{"formula": "Mg3GeTe4", "sg": "#121", "xc": "ML-HSE06", "predicted energy band gap [eV]": 1.68}
{"formula": "CaAu5 on Si(001), with segregated Ir", "xc": "ML-r2SCAN with HSE06 band edges", "remark": "this method failed a lab check", "electron Schottky barrier [eV]": 0.48}
{"formula": "Mg6NiO8", "sg": "#225", "case": "Li_Mg defect", "xc": "an ML model of the study of a defect (r2SCAN, against HSE06's band edges, with one trapped carrier's self-interaction removed)", "remark": "further charges may be stable", "ΔH_f of the defect at E_F = E_VBM + E_g/2 in its most favorable growth limit [eV]": 1.22}
{"formula": "Ba2BiSbO6", "sg": "R-3", "case": "K on Ba's site", "xc": "ML-r2SCAN with HSE06 band edges", "remark": "further charges may be stable", "(0/−) level relative to the valence band maximum [eV]": 0.11}
{"formula": "Li2CeGaCl8", "sg": "#10", "xc": "ML-r2SCAN+U+rVV10", "effective mass (holes) [mₑ]": 46}
{"formula": "LaYO3 (lanthanum yttrium oxide)", "sg": "#185", "xc": "ML-r2SCAN", "bulk modulus [GPa]": 133}
{"formula": "TiRh3 in contact with Si (111), with interfacial Au", "xc": "ML-r2SCAN", "specific interface energy γ_i [J m-2]": -0.81}
{"formula": "amorphous silicon boron strontium oxide (B/(Si+B+Sr) = 0.44, Sr/(Si+B+Sr) = 0.11)", "xc": "ML-r2SCAN+rVV10", "remark": "a learned potential made the glass", "mass density ρ_m [g/cc]": 2.42}
{"formula": "amorphous Hf46Ge25Nb14Si15 oxide", "xc": "ML-r2SCAN+rVV10", "remark": "a learned potential made the glass", "formation energy per atom (E_form) [eV atom⁻¹]": -2.96}
{"formula": "Ba3Se2Te", "sg": "#164", "xc": "ML-r2SCAN and r2SCAN+rVV10", "ε_∞": 5.00}
{"formula": "SrMn4O8", "sg": "#12", "case": "at 300 K", "xc": "ML-r2SCAN+U", "lattice thermal conductivity κ_pure of isotopically pure material [W m-1 K-1]": 10.3}
{"formula": "AcWN3", "sg": "#161", "case": "(01-12) slab", "xc": "ML-r2SCAN+rVV10", "VBM depth below vacuum [eV]": 4.43}